Approximate values: calculated results with some random noise added.

For F in an interstitial position paired with F in an interstitial position in cubic indium oxide (remark: F_i–F_i(0) can rearrange into a lower defect; F_i–F_i can rearrange into a lower defect), the trap level E_t − E_v (0/-1) at the approximate r2SCAN meta-GGA level of theory is 0.3 eV.
Estimated binding energy between a solute atom and a vacancy (positive if favourable) for the Co–vacancy pair moving on the Ta sublattice in bcc tantalum (Im3̄m) (approximate r2SCAN meta-GGA): 0.40 eV.
Next is Al on Hf's site next to C on O's site in HfZrO4 (Pc, an ordered alloy) (remark: the host may rearrange around Al_Hf–C_O(+5); Al_Hf–C_O(+5) may not be converged), where approximate HSE06 hybrid DFT puts the metastable trap depth E_c − E_t (+5/+4) at 2.0 eV.
In approximate r2SCAN meta-GGA, the E(impurity at interface) − E(impurity in bulk Ge) associated with interstitial H at the Ge/Si(001) interface (1.69×10¹⁴ per cm²) is -0.33 eV.
The approximate r2SCAN meta-GGA prediction for the W_sep (unrelaxed) of a film of Cr₃Ta on amorphous SiO₂ (remark: a learned potential made the glass) is 2.07 J m-2.
According to approximate r2SCAN (VASP, relaxed), the Φ_Bn shift for Ga for Ge in the film (site 6, with 3 Ti, 1 Ge and 2 Si as neighbours) at a contact of amorphous Ti0.33(Si,Ge)0.67 on Si0.5Ge0.5, sample 3 equals -0.01 eV.
The approximate HSE06 hybrid DFT number for the pairing energy (neutral defects, energy cost of separating the pair) of Ca on Ga's site next to Mn on Ga's site in wurtzite GaN (P63mc) is 1.36 eV.
In the case of cubic K₂O(111) grown on orthorhombic SnS(100), the work of separation per unit area from approximate r2SCAN+rVV10 is 0.27 J m-2.
Applied to B incorporated on the Si sublattice paired with B incorporated on the Si sublattice in beta-silicon nitride, approximate r2SCAN meta-GGA gives the trap level E_t − E_v (-1/-2) as about 1.60 eV.
With approximate HSE06 hybrid DFT, the 2D migration barrier in the (0 0 1) plane for Si migration by the interstitial mechanism in BeO (P63mc, wurtzite, charge +4) (remark: In r2SCAN another form that isn't compact lies up to 0.5 eV below the one that the barrier counts from) is about 2.68 eV.
Property: site energy when replacing germanium in the second atomic layer of Si₀.₅Ge₀.₅, with the main interface site taken as zero; system: Se in place of Ge or Si at the interface of Si0.5Ge0.5 on Si(110) (1.19×10¹⁴ per cm²) (remark: the alloy is an ordered stand-in); approximate r2SCAN meta-GGA value: 0.0 eV.
With the approximate HSE06 hybrid DFT functional, the metastable trap depth E_c − E_t (-1/-2) for La incorporated on the Zr sublattice paired with N incorporated on the O sublattice in monoclinic zirconia works out to 3.06 eV.
Using approximate r2SCAN meta-GGA, we find that the trap level E_t − E_v (0/-1) for Ta on Zr's site next to interstitial H in monoclinic ZrO2 (P21/c) is about 3.95 eV.
This section concerns Y in Ta at 400 K, whose E_seg,min in approximate r2SCAN meta-GGA is about -1.34 eV.
Based on approximate HSE06 with spin–orbit coupling, the valence-band edge of Si₀.₂₁₈₇₅Ge₀.₇₅Sn₀.₀₃₁₂₅ above that of Ge for Si0.21875Ge0.75Sn0.03125/Ge on Ge(110) is estimated at about -0.10 eV.
If you need the energy of the lowest-lying structure found with net charge -2 and pair distance 4.01 Å, referenced to the closest pair for a substitutional Al dopant paired with a substitutional B dopant in diamond-cubic germanium, approximate r2SCAN meta-GGA gives 0.0 eV.
When boron substituted for germanium or silicon at the interface of Ge grown on Si(110) (1.59×10¹⁴ per cm²) is treated with approximate HSE06 hybrid DFT, the E(impurity at interface) − E(impurity in bulk Ge) is 0.19 eV.
The short answer is that the approximate r2SCAN meta-GGA E(impurity at interface) − E(impurity in bulk Si) for Si₀.₅Ge₀.₅ on (110) Si with Sb substitution for either Ge or Si at the interface (0.6×10¹⁴ per cm²) (remark: the alloy is an ordered stand-in) is 0.09 eV.
